## Y₂HfO₅ (space group #14), Hf on the Y site, Δμ at the growth limit of lowest defect ΔH_f
ML-r2SCAN with HSE06 band edges results
remark: further charges may be stable
formation energy with the Fermi level at midgap: -1.4 eV